Machine-learning estimates for real and hypothetical materials (not simulated directly)

When ScRh3 on Si(001) is calculated with ML-r²SCAN with HSE06 band edges (remark: this method failed a lab check), the electron injection barrier is 0.50 eV. We ran ML-r²SCAN with HSE06 band edges on a VSb2/Ga2AsP(110) stack (remark: this method failed a lab check) and found that its electron injection barrier is 1.15 eV. When a PtSn4/3C-SiC(110) stack is calculated with ML-r²SCAN with HSE06 band edges (remark: this method failed a lab check), the electron injection barrier is 0.65 eV. When a Ni5Ga3/GaSb(001) stack is calculated with ML-r²SCAN with HSE06 band edges (remark: this method failed a lab check), the electron injection barrier is 0.40 eV. When ZrNi2Si2 on 4H-SiC(000-1) is calculated with ML-r²SCAN with HSE06 band edges (remark: this method failed a lab check), the electron injection barrier is 2.04 eV. When a VB/BAs(001) stack is calculated with ML-r²SCAN with HSE06 band edges (remark: this method failed a lab check), the electron injection barrier is 1.21 eV. When a TiSi/O-terminated diamond(110) stack is calculated with ML-r²SCAN with HSE06 band edges (remark: this method failed a lab check), the electron injection barrier is 3.17 eV. We ran ML-r²SCAN with HSE06 band edges on a ScCu2Ga/ZnS(001) stack (remark: this method failed a lab check) and found that its electron injection barrier is 0.84 eV. We ran ML-r²SCAN with HSE06 band edges on Mg2Er on ZnO(10-10) (remark: this method failed a lab check; 4f levels left out) and found that its electron injection barrier is -0.24 eV. We ran ML-r²SCAN with HSE06 band edges on Ti2N on AlAs(001) (remark: this method failed a lab check) and found that its electron injection barrier is 0.87 eV. When a PtCoO2/diamond(111) stack is calculated with ML-r²SCAN with HSE06 band edges (remark: this method failed a lab check), the electron injection barrier is 3.80 eV. We ran ML-r²SCAN with HSE06 band edges on an YRh5/InAlP2(001) stack (remark: this method failed a lab check) and found that its electron injection barrier is 0.99 eV. When an OsO2/F-terminated diamond(110) stack is calculated with ML-r²SCAN with HSE06 band edges (remark: this method failed a lab check), the electron injection barrier is 1.73 eV. When IrGa on α-Ga2O3(0001) is calculated with ML-r²SCAN with HSE06 band edges (remark: this method failed a lab check), the electron injection barrier is 1.04 eV. We ran ML-r²SCAN with HSE06 band edges on Nb3Te on SiGe(001) (remark: this method failed a lab check) and found that its electron injection barrier is 0.62 eV. We ran ML-r²SCAN with HSE06 band edges on a ZrIr2/O-terminated diamond(001) stack (remark: this method failed a lab check) and found that its electron injection barrier is 3.64 eV. We ran ML-r²SCAN with HSE06 band edges on AuAl2 on 4H-SiC(0001) (remark: this method failed a lab check) and found that its electron injection barrier is 1.57 eV. When a Pt3Te4/c-BN(001) stack is calculated with ML-r²SCAN with HSE06 band edges (remark: this method failed a lab check), the electron injection barrier is 3.37 eV. When a ZrZn/InGaP2(001) stack is calculated with ML-r²SCAN with HSE06 band edges (remark: this method failed a lab check), the electron injection barrier is 0.71 eV. When a ZrNi2Ga/Si(001) stack, with interfacial Mg is calculated with ML-r²SCAN with HSE06 band edges (remark: this method failed a lab check), the electron injection barrier is 0.35 eV. When a WSi2/AlGaAs2(110) stack is calculated with ML-r²SCAN with HSE06 band edges (remark: this method failed a lab check), the electron injection barrier is 0.85 eV. When Ti2AlN on GaN(0001) is calculated with ML-r²SCAN with HSE06 band edges (remark: this method failed a lab check), the electron injection barrier is 0.78 eV. We ran ML-r²SCAN with HSE06 band edges on a PtSn/3C-SiC(110) stack (remark: this method failed a lab check) and found that its electron injection barrier is 0.71 eV. When a NbAl3/N-terminated diamond(001) stack is calculated with ML-r²SCAN with HSE06 band edges (remark: this method failed a lab check), the electron injection barrier is 3.31 eV.